Properties predicted by machine learning (not first-principles results):

When monoclinic F₈Fe₃ (P2₁/c, No. 14) is calculated with ML-r²SCAN, the bulk elastic modulus is 53 GPa. We ran ML-r2SCAN with HSE06 band edges on a C substitutional on O (CO) in rhombohedral CuO₂Y (R-3m, No. 166) (remark: further charges may be stable) and found that its (-/0) CTL above the VBM is 2.15 eV. When the β-Al₀.₂₅In₀.₂₅Ga₁.₅O₃–β-Al₀.₇₅In₀.₅Ga₀.₇₅O₃ heterointerface, (010) orientation, at the in-plane lattice constant of β-Al₀.₂₅Ga₁.₇₅O₃ is calculated with an ML model of a dielectric-dependent hybrid + SOC (remark: this method failed a lab check), the CBO (β-Al₀.₇₅In₀.₅Ga₀.₇₅O₃ − β-Al₀.₂₅In₀.₂₅Ga₁.₅O₃) is -0.05 eV. We ran ML-r2SCAN+rVV10 on Au (111) bonded to andalusite-type Al₂SiO₅ (001) (remark: this method failed a lab check) and found that its interface separation energy is 0.67 J/m². When orthorhombic Ca₂Se₅Y₂ (Cmcm, No. 63) is calculated with ML-r²SCAN, the ε_elec from r2SCAN is 5.93. We ran ML-r²SCAN on orthorhombic Ga₂N₃Sc (Pmn2₁, No. 31) and found that its hole eff. mass is 1.53 m_0. When an Y interstitial (Yᵢ) in monoclinic Hf₂O₁₃Rb₂Y₂ (P2₁/c, No. 14) is calculated with ML-r2SCAN with HSE06 band edges (remark: further charges may be stable), the (0/+) CTL above the VBM is 2.79 eV. We ran ML-HSE06 on amorphous Si53Al47 oxynitride with 8% N (remark: a learned potential made the glass) and found that its estimated gap with tail states is 4.95 eV. When monoclinic F₆FeW (P2/m, No. 10) is calculated with ML-r2SCAN+U, the ΔH_f is -2.63 eV atom⁻¹. When triclinic C₁₅H₉BrRu₂O (P-1, No. 2) is calculated with ML-HSE06, the estimated band gap is 3.32 eV. When K4CdCl6 (R-3c) is calculated with ML-r2SCAN and r2SCAN+rVV10, the ε_∞ is 2.56. We ran ML-r2SCAN with HSE06 band edges on ScZn₁₂ on ZnO (10-10) (remark: this method failed a lab check) and found that its electron Schottky barrier is -0.27 eV. When the β-Al₀.₅In₀.₂₅Ga₁.₂₅O₃–β-Al₁.₅In₀.₂₅Ga₀.₂₅O₃ heterointerface, (010) orientation, at the in-plane lattice constant of β-In₀.₂₅Ga₁.₇₅O₃ is calculated with an ML model of a dielectric-dependent hybrid + SOC (remark: this method failed a lab check), the CBO (β-Al₁.₅In₀.₂₅Ga₀.₂₅O₃ − β-Al₀.₅In₀.₂₅Ga₁.₂₅O₃) is 0.71 eV. When amorphous Ta60Si24Nb16 oxide is calculated with ML-r2SCAN+rVV10 (remark: a learned potential made the glass), the energy of formation ΔE_f is -2.97 eV atom⁻¹. When monolayer MoSi2N4 on Ir(110) is calculated with ML-r2SCAN+rVV10, the W_ad (unrelaxed) is 0.77 J/m². We ran ML-HSE06 on the (011) orthorhombic AsCaPSn surface (I2₁2₁2₁, No. 24) (from the bulk band edges) and found that its IP is 4.22 eV. When orthorhombic HgMgSeTe₂Zn (Cmc2₁, No. 36) is calculated with ML-G0W0 with spin-orbit coupling, the estimated band gap is 1.80 eV. When orthorhombic Ag₂Se₂SiTe₂Zn (Fmm2, No. 42) is calculated with ML-r2SCAN+rVV10, the direction-averaged phonon thermal conductivity of the isotopically pure crystal at room temperature from the Boltzmann transport equation with r2SCAN is 0.72 W/(m·K). When the Si₁₋ₓGeₓ (x = 0.34375)–Si₁₋ₓGeₓ (x = 0.6875) heterointerface, (001) orientation, at the in-plane lattice constant of Ge is calculated with ML-HSE06 + SOC (remark: this method failed a lab check), the CBO (Si₀.₃₁₂₅Ge₀.₆₈₇₅ − Si₀.₆₅₆₂₅Ge₀.₃₄₃₇₅) is 0.34 eV. When triclinic BaCaGd₄O₈ (P-1, No. 2) is calculated with ML-r²SCAN, the ε_elec from r2SCAN is 4.05. We ran ML-r2SCAN+U on the (11-20) trigonal Be₄CuFO₄ surface (P3m1, No. 156) (from the bulk band edges) and found that its IP is 4.79 eV. We ran ML-r²SCAN on tetragonal Mn₂O₆Zr (P4₂/mnm, No. 136) and found that its estimated band gap is 1.08 eV. We ran ML-r²SCAN on monoclinic Ni₃Pt₂V₄ (C2/m, No. 12) and found that its Drude plasma frequency is 2.62 eV. When Te on Sb's site in KSb (P21/c) is calculated with ML-HSE06 (remark: further charges may be stable), the (0/+) CTL above the VBM is 0.66 eV.